Values estimated by a neural network for possibly hypothetical materials (not calculations)

ML-r²SCAN with hybrid band edges predicts that the amorphous Tm2O3/MoS2 monolayer interface (remark: a learned potential made the glass; this method failed a lab check; 4f levels left out) has an electron barrier of 3.28 eV. an ML model of a dielectric-dependent hybrid+SOC gives β-Al1.25In0.5Ga0.25O3/β-Al0.75Ga1.25O3 on β-AlGaO3(010) (remark: this method failed a lab check) an electron barrier from the first layer into the second of 0.51 eV. ML-HSE06+SOC predicts that In0.0625Ga0.9375As0.1875Sb0.8125/In0.0625Ga0.9375Sb on GaAs(110) (remark: this method failed a lab check) has an electron barrier from the first layer into the second of 0.03 eV. ML-r²SCAN+rVV10 with HSE06 band edges predicts that the Au(001)–PbO(001) interface has an electron barrier of 0.97 eV. ML-r²SCAN with HSE06 band edges predicts that K incorporated on the Ba sublattice in BaLa2PdO5 (P4/mbm, No. 127) (remark: further charges may be stable) has a transition level above valence band (0/-1) of 0.59 eV. ML-DFT-PBEsol gives the (101) surface of Si2N (I41/amd) a work function of 4.53 eV. ML-r²SCAN with HSE06 band edges gives a Sr-on-Rh antisite defect in Sr2Y2Ru2Rh2O15 (P-6m2, No. 187) (remark: further charges may be stable) a transition level above valence band (+1/0) of 0.69 eV. ML-DFT-r2SCAN gives CoNbNi amorphous alloy (atomic ratio Co:Nb:Ni = 83:11:6) (remark: a learned potential made the glass) a density of 8.92 g/cm³.